Surrogate-model predictions for real and hypothetical materials (not calculations)

We ran ML-r2SCAN with HSE06 band edges on F on O's site in BaSn4(PO4)6 (R-3) (remark: further charges may be stable) and found that its transition level ε(-/0) measured from the VBM is 4.59 eV.
We ran ML-r2SCAN on a learned potential's paths on Se vacancy (Vac_Se) diffusion in Hf9W4Se (hafnium tungsten selenide) (P63/mmc, no. 194) (path: the easiest) and found that its Em is 3.94 eV.
We ran ML-r2SCAN+U on Au2Se3O12 (001) (P21/c, no. 14) (from the bulk band edges) and found that its valence band maximum below the vacuum level is 8.87 eV.
We ran ML-r2SCAN+rVV10 on LiIn3S5 (lithium indium sulfide) (P21/c, no. 14) and found that its predicted band gap Eg is 1.83 eV.
We ran ML-r2SCAN+rVV10 with HSE06 band edges on a NdGa2(10-11)/Ge(100) Schottky contact, fit 3 (remark: this method failed a lab check; 4f levels left out) and found that its electron injection barrier is 0.58 eV.
We ran ML-DFT-r2SCAN on intermetallic Sr3La4MgZn8 (P-4m2, no. 115) and found that its incompressibility is 40.3 GPa.
We ran ML-r2SCAN+rVV10 on bilayer MgCu3Br2(OH)6 (remark: this method failed a lab check) and found that its work of separation W_sep is 0.684 J m-2.
When Tl replacing Si (Tl_Si) in ZnSiAs2 (zinc silicon arsenide) (I-42d, no. 122) (in the growth that favours it most) is calculated with ML-r2SCAN with HSE06 band edges (remark: further charges may be stable), the formation energy (EF = Eg/2) is 0.43 eV.
When intermetallic La6ScAg5 (Cmmm, no. 65) is calculated with ML-DFT-r2SCAN, the incompressibility is 48.8 GPa.
When Bi2TeSe2 (11-20) (R3m, no. 160) (from the bulk band edges) is calculated with ML-DFT-HSE06, the valence band maximum below the vacuum level is 5.23 eV.
When Al3Sc3Ba7Sb4Se23 (110) (P2/m, no. 10) (from the bulk band edges) is calculated with ML-DFT-HSE06, the valence band maximum below the vacuum level is 5.27 eV.
We ran ML-DFT-HSE06 on Ni3N2 (nickel nitride) (P63/mmc, no. 194) and found that its predicted band gap Eg is 0.00 eV.
When Ba2Ca3Ti5N10 (I222) is calculated with ML-DFT-HSE06, the high-frequency dielectric constant is 6.44.
When Zn0.0625Cd0.75Mg0.1875S/In0.3125Al0.6875As0.125P0.875, coherently strained to (110)-oriented AlAs0.6875Sb0.3125 is calculated with ML-HSE06 + spin-orbit coupling (remark: this method failed a lab check), the Ev(Zn0.0625Cd0.75Mg0.1875S) - Ev(In0.3125Al0.6875As0.125P0.875) is -1.09 eV.
When intermetallic Ca4CoSn5 (P4/mmm, no. 123) is calculated with ML-DFT-r2SCAN, the intraband plasma frequency is 4.27 eV.
When Nb2Ti2YLi3O12 (Pn-3, no. 201) is calculated with ML-DFT-HSE06, the high-frequency dielectric constant is 5.09.